crystal  symmetry  functional  estimated dE_g/d ln V [eV]
Ba12Ti8O27  P-1  ML-r2SCAN+U  1.42
Ca3MoO6  P21/c  ML-r2SCAN  -1.60